Cu$_3$In$_8$Zr$_2$Eu$_3$ (C2) was studied in ML-DFT (r2SCAN), where its resistivity times mean free path equals 34 ×10⁻¹⁶ Ω m².

Within ML-r²SCAN+rVV10, PbFr$_2$I$_4$ (P1) is found to have a formation energy with spin-orbit coupling of -1.2 eV/atom.